{"compound": "orthorhombic B4Ta3", "space_group": "Immm, orthorhombic", "method": "ML-r2SCAN meta-GGA", "direction-averaged coefficient of linear thermal expansion (CLTE) at room temperature [10⁻⁶/K]": 5.2}
{"compound": "monoclinic Cr16H16Mg2O14Re2", "space_group": "C2, monoclinic", "method": "ML-r2SCAN+rVV10", "shear modulus [GPa]": 51}
{"compound": "tetragonal Ba2Ga7Pt", "space_group": "P-4m2, tetragonal", "method": "ML-r2SCAN meta-GGA", "ħω_p [eV]": 4.27}
{"compound": "rhombohedral K2S3Y2", "space_group": "R-3m, rhombohedral", "system": "(0001) face", "method": "ML-r2SCAN+rVV10", "E_vac − EF [eV]": 3.14}
{"compound": "BaSnTeO6", "space_group": "P312", "system": "O vacancy", "method": "ML-DD-RSH-CAM", "remark": "further charges may be stable", "E(1+/0) - E_VBM [eV]": 3.82}
{"compound": "1L GaS/Cr(110)", "method": "ML-r2SCAN+rVV10 with HSE06 band edges", "remark": "this method failed a lab check", "Ec − EF at the interface [eV]": 0.86}
{"compound": "amorphous tin germanium gallium zirconium oxide (Sn0.56Ge0.29Ga0.08Zr0.07O1.96)", "method": "ML-r2SCAN+rVV10", "remark": "a learned potential made the glass", "volumetric mass density [g cm⁻³]": 5.78}
{"compound": "orthorhombic GeTe", "space_group": "Pnma, orthorhombic", "method": "ML-HSE06, on the structure from r2SCAN+D4", "ε∞ (HSE06)": 16.7}
{"compound": "La3Bi5O12", "space_group": "C2/m", "method": "ML-r2SCAN meta-GGA", "effective mass of a hole (m*h) [mₑ]": 3.7}
{"compound": "Al0.25Ga0.75P/Al0.3125Ga0.6875As0.25P0.75 on GaAs0.1875P0.8125(001)", "method": "ML-HSE06 + spin-orbit coupling", "remark": "this method failed a lab check", "conduction-band offset (Al0.3125Ga0.6875As0.25P0.75 minus Al0.25Ga0.75P) [eV]": 0.02}
{"compound": "cubic Ga2InSc", "space_group": "Fm-3m, cubic", "system": "(110) face", "method": "ML-r2SCAN meta-GGA", "E_vac − EF [eV]": 4.08}
{"compound": "rhombohedral C10PPa2Th6V3", "space_group": "R-3m, rhombohedral", "method": "ML-r2SCAN meta-GGA", "bulk elastic modulus [GPa]": 162}
{"compound": "trigonal B2BaH2O10Tl4", "space_group": "P312, trigonal", "method": "ML-HSE06 hybrid DFT", "predicted band gap [eV]": 2.54}
{"compound": "orthorhombic MoPt4Sc", "space_group": "Pbam, orthorhombic", "system": "(211) face", "method": "an ML model of the study of adsorption in HSE06+D4 (starting from r2SCAN's structures)", "HSE06-D4 Ead of S [eV]": -2.65}
{"compound": "trigonal BaO6TeTi", "space_group": "P312, trigonal", "system": "(0001) face, from the bulk band edges", "method": "ML-HSE06 hybrid DFT", "ionisation energy [eV]": 5.39}
{"compound": "rhombohedral C8Hf16Pb7TlZn4", "space_group": "R3m, rhombohedral", "method": "ML-r2SCAN meta-GGA", "ħω_p [eV]": 3.45}